Approximate values: calculated results with some random noise added.

Property: charge-state transition level (2−/1−) referenced to the VBM; system: the complex formed by Sc on the Hf site and Ta on the Hf site in monoclinic HfO<sub>2</sub> (No. 14); approximate DFT (r2SCAN) value: about 4.39 eV.
Note that the approximate r2SCAN+rVV10 with HSE06 band edges E<sub>F</sub> − E<sub>v</sub> at the interface for a hexagonal CrSb(10-10) contact on trigonal CaMg<sub>2</sub>N<sub>2</sub>(10-11) (remark: this method failed a lab check: a barrier's change between two metals on one substrate) is 1.24 eV.
In the case of Be in place of Ge or Si at the interface of Ge on Si(110) (1.59×10¹⁴ per cm²), the segregation energy relative to bulk silicon from approximate hybrid DFT (HSE06) is about -1.3 eV.
For the complex formed by F on the O site and a H interstitial defect in orthorhombic N<sub>2</sub>OSi<sub>2</sub> (No. 36) (remark: the host may rearrange around F_O–H_i(0)), the charge-state transition level (2−/0) referenced to the VBM expected from approximate hybrid DFT (HSE06) is about 5.72 eV.
In approximate r2SCAN+rVV10 with HSE06 band edges, the valence band offset of Mo<sub>0.5</sub>W<sub>0.5</sub>Te<sub>2</sub> with respect to WSi<sub>2</sub>N<sub>4</sub> associated with WSi<sub>2</sub>N<sub>4</sub>/W<sub>0.5</sub>Mo<sub>0.5</sub>Te<sub>2</sub> bilayer (remark: this method failed a lab check: barrier for holes) is about 0.80 eV.
For O as an interstitial at the interface of Si on Si0.75Ge0.25(001) (1.66×10¹⁴ per cm²) (remark: the alloy is an ordered stand-in; a nearly equal site gives another shift), the E(solute at interface) − E(solute in bulk Si<sub>0.75</sub>Ge<sub>0.25</sub>) at the approximate hybrid DFT (HSE06) level of theory is 0.1 eV.
In this work, the relative energy of an interstitial in bulk germanium (main interface site as zero) for interstitial F at the GaAs/Ge(001) interface (1.55×10¹⁴ per cm²) at the approximate hybrid DFT (HSE06) level is about 0.49 eV.
Next is amorphous Sc0.6Si0.4O1.03N0.44 on Si (remark: a learned potential made the glass; this method failed its lab check), where approximate r2SCAN with hybrid band edges puts the VBO (barrier for holes) at about 2.3 eV.
With approximate DFT (r2SCAN), the lowest energy found relative to the nearest-neighbour configuration for defects 3.3 Å apart in charge state -1 for the complex formed by C on the N site and Hf on the Si site in beta-N<sub>4</sub>Si<sub>3</sub> is -0.83 eV.
What does approximate hybrid DFT (HSE06) give for the complex binding energy for neutral defects (isolated defects minus complex) of F on O's site next to interstitial O in cubic Y2O3 (Ia-3) (remark: the host may rearrange around F_O–O_i(0))? 3.41 eV.
If you need the grain boundary segregation energy per defect for a Σ3(112) grain boundary in Cu with O in hole 1, approximate DFT (r2SCAN) gives -0.8 eV.
Note that the approximate DFT (r2SCAN) change in the band offsets of GaAs relative to Ge for selenium occupying the germanium site at the interface of GaAs grown on (001)-oriented germanium (0.78×10¹⁴ per cm²) is about 0.20 eV.
For the E(solute at interface) − E(solute in bulk In<sub>0.5</sub>Ga<sub>0.5</sub>As) for Sb in place of As at the interface of In0.5Al0.5As on In0.5Ga0.5As(001) (1.44×10¹⁴ per cm²), the approximate DFT (r2SCAN) value is 0.00 eV.
Using approximate HSE06+SOC, we find that the valence band offset of Cd<sub>0.8125</sub>Mg<sub>0.1875</sub>S<sub>0.125</sub>Se<sub>0.875</sub> with respect to CdSe<sub>0.9375</sub>Te<sub>0.0625</sub> for a Cd<sub>0.8125</sub>Mg<sub>0.1875</sub>S<sub>0.125</sub>Se<sub>0.875</sub>/CdTe<sub>0.0625</sub>Se<sub>0.9375</sub> heterostructure on a (110) ZnTe substrate is -0.22 eV.
